Predictions of a model fitted to DFT for real and hypothetical materials (not simulated directly):

| Formula | Space group | Functional | Remark | Result |
|---|---|---|---|---|
| monoclinic Mg3TiZn5Pd4 | #6 | ML-DFT-r2SCAN | - | formation energy -0.45 eV per atom |
| amorphous Al0.55Hf0.39La0.06O1.695 | - | ML-r2SCAN+rVV10 | a learned potential made the glass | formation energy -3.48 eV/atom |